Estimated by a model fitted to DFT

Formula; Method; Remark; Work of separation [J/m²]
Pm-3m Sc3InN(110) on Pnma YScO3(100); estimated r2SCAN+rVV10; this method failed a lab check: work of separation; 1.74
Pbca HfO2(010) on Pmc21 AlGaN2(100) [wurtzite (11-20)]; estimated r2SCAN+rVV10; -; 4.63